At the ML-r2SCAN+rVV10 level, bilayer Nb2NiTe6 (remark: this method failed a lab check) shows a work of separation W_sep of 0.356 J/m^2. According to ML-HSE06 on a learned potential's paths, Nd vacancy diffusion in WNd2O6 (P21/c) (ion charge: 3, path: the easiest) has an activation barrier for hopping of 1.79 eV.